ML-r²SCAN gives W$_3$V$_8$ in C2/m a Ranganathan–Ostoja-Starzewski anisotropy index of 1.29. ML-r²SCAN predicts that MgZn3Cu4Se8 in I4mm has a Ranganathan–Ostoja-Starzewski anisotropy index of 1.29.